Estimates, from a fitted model

For each compound: ML-estimated formation enthalpy [eV/atom]; ML-estimated tensile modulus [gigapascals]; ML-estimated total thermal conductivity [W/(m K)]; ML-estimated volume per atom [Å³]
Pd2Ni, -0.04 165 94 13.6
Bi6S, -0.08 36.3 4.39 33
Zn2VHO5, -1.9 90 2.22 11.3
Li3AlCl6, -2.0 34.6 1.20 19.6
In4S17, -0.36 27.7 1.70 25
Cu2PbO4, -0.8 109 2.83 11.5
Cs2AgEuCl6, -2.1 26.3 0.71 31
Se0.8Te0.2, -0.01 32.7 1.23 28
CsP, -0.55 19.6 0.90 35
Ca5Sn3, -0.71 57 1.63 31
NaSc2CCl3, -1.9 68 2.74 19.7
AgSeN, 0.39 27.5 0.78 19.7
SrNb2O4, -2.9 217 6.6 13.2
Hf54Pd17, -0.41 118 10.2 20
NaInH2CO5, -1.6 62 1.81 10.7
VFe3, -0.04 226 27.2 11.7
Hf2Ni3Sb6S16, -0.64 58 1.25 21
AgBrCl2, -0.37 15.0 0.53 27
K6GaH3N4, -0.36 34.4 1.68 18.6
NiB4, -0.13 365 40.6 7.4
Cs2Pd, -0.11 12.9 0.77 43
ReTa4Co8O20, -2.1 166 2.68 10.8
Rb3B2Br3O12, -1.0 32.8 1.10 16.5
Co3Nb, -0.15 265 43.3 12.2